## As3 Cd2 O12 P1 in P-1
ML-r²SCAN+rVV10 results
predicted E_gap: 3.11 eV

## amorphous La/Al-doped SiO2 (12 cation % La and 11 cation % Al)
ML-HSE06 hybrid DFT results
remark: a learned potential made the glass
predicted bandgap energy with band tails included: 5.80 eV

## copper titanium oxide (CuTi2O5) in Cmcm, (110) surface
ML-DFT (PBEsol) results
ionization potential (IP): 6.17 eV

## Sc3Al on an amorphous Al2O3 substrate
ML-r2SCAN meta-GGA results
remark: a learned potential made the glass; this method failed a lab check
effective gate work function φm,eff: 3.47 eV